Properties predicted by machine learning for real and hypothetical materials (not calculations).

BaY$_{6}$Mg$_{2}$GaN$_{9}$ (space group P$\bar{1}$, triclinic) / ML-r²SCANh / ion-clamped dielectric constant: 6.39
Ca2La2O5 (space group C2/m) / ML-HSE06 / ion-clamped dielectric constant: 3.69
TbAlTlGa₂Se₅ (space group #6) / ML-HSE06 / ion-clamped dielectric constant: 7.13
Cs$_{15}$La$_{2}$InBi$_{12}$Se$_{30}$ (space group Fdd2, orthorhombic) / ML-r2SCAN / electronic part of the relative permittivity at the r²SCAN level: 6.82
palladium gold fluoride (PdAu$_{2}$F$_{8}$) (space group P2$_{1}$/c, monoclinic) / ML-HSE06 / ion-clamped dielectric constant: 3.03
copper gold vanadium oxide (Cu$_{2}$AuV$_{3}$O$_{12}$) (space group C2/c, monoclinic) / ML-r²SCAN+U and HSE06 / ion-clamped dielectric constant: 4.79
calcium iron fluoride (CaFe$_{2}$F$_{10}$) (space group Pc, monoclinic) / ML-HSE06 / ion-clamped dielectric constant: 2.43
palladium indium selenide (PdIn$_{2}$Se$_{4}$) (space group Pmm2, orthorhombic) / ML-r2SCAN / electronic part of the relative permittivity at the r²SCAN level: 8.5
sodium platinum rhodium oxide (NaPtRhO$_{4}$) (space group Pm$\bar{3}$, cubic) / ML-r2SCAN / electronic part of the relative permittivity at the r²SCAN level: 7.66
beryllium rhodium fluoride (BeRhF$_{5}$) (space group C2/c, monoclinic) / ML-r2SCAN / ion-clamped dielectric constant: 2.95
strontium niobium vanadium oxide (SrNbVO$_{6}$) (space group P2$_{1}$2$_{1}$2$_{1}$, orthorhombic) / ML-HSE06 / ion-clamped dielectric constant: 4.13
sodium neptunium oxide (NaNpO$_{4}$) (space group C2/m, monoclinic) / ML-HSE06 / ion-clamped dielectric constant: 3.92
plutonium cadmium cobalt fluoride (Pu$_{2}$Cd$_{5}$Co$_{3}$F$_{30}$) (space group R$\bar{3}$, rhombohedral) / ML-r²SCAN+U and HSE06 / ion-clamped dielectric constant: 2.58
C$_{15}$H$_{9}$I$_{2}$N (space group P$\bar{1}$, triclinic) / ML-PBEsol / ion-clamped dielectric constant: 3.66
Ca$_{7}$CoRu$_{6}$Pt$_{2}$O$_{24}$ (space group P1, triclinic) / ML-HSE06 / ion-clamped dielectric constant: 7.55
copper silver tin phosphide (Cu$_{2}$AgSnP$_{7}$) (space group P2$_{1}$/m, monoclinic) / ML-r2SCAN / electronic part of the relative permittivity at the r²SCAN level: 15.2
nickel ruthenium tantalum oxide (NiRuTaO$_{6}$) (space group P$\bar{1}$, triclinic) / ML-r2SCAN / ion-clamped dielectric constant: 8.4
Hg$_{3}$TeS$_{2}$ (space group C2, monoclinic) / ML-r²SCANh / ion-clamped dielectric constant: 8.1
AlGeSe$_{3}$ (space group P$\bar{3}$1m, trigonal) / ML-r2SCAN / electronic part of the relative permittivity at the r²SCAN level: 7.45
CaCuSe2 (space group P212121) / ML-r²SCANh / ion-clamped dielectric constant: 8.7
strontium silver titanium sulfide (SrAg$_{2}$TiS$_{4}$) (space group I$\bar{4}$2m, tetragonal) / ML-r2SCAN / electronic part of the relative permittivity at the r²SCAN level: 7.08
potassium magnesium indium oxide (KMg$_{2}$InO$_{4}$) (space group P2/m, monoclinic) / ML-HSE06 / ion-clamped dielectric constant: 3.24
strontium niobium oxide (Sr$_{3}$Nb$_{2}$O$_{8}$) (space group R$\bar{3}$m, rhombohedral) / ML-HSE06, on the structure from r²SCAN / ε$_{∞}$ (HSE06): 3.29
Rb12Pu3Fe2Br27 (space group C2/c) / ML-r²SCAN+U+rVV10 and HSE06 / ion-clamped dielectric constant: 2.91